Estimated by a model fitted to DFT

Q: What does surrogate HSE06 give for the Sr_Hf-Be_i pair in monoclinic HfO2 (P21/c)?
A: The binding energy (positive if they attract) (between neutral defects) is 7.58 eV.